At the ML-r²SCAN level, Pt$_{12}$InSn$_{3}$ (P4/mmm, tetragonal) shows a real part of the dielectric function at 633 nm of 8.9. At the ML-r²SCAN level, V$_{4}$NbC$_{2}$Sb (P$\bar{6}$m2, hexagonal) shows a real part of the dielectric function at 633 nm of -3.4. According to ML-r²SCAN, TiZrAsSb (P6$_{3}$mc, hexagonal) has a real part of the dielectric function at 633 nm of 4.9. At the ML-r²SCAN level, Ca$_{2}$AgGa$_{7}$ (P$\bar{4}$m2, tetragonal) shows a real part of the dielectric function at 633 nm of 2.3.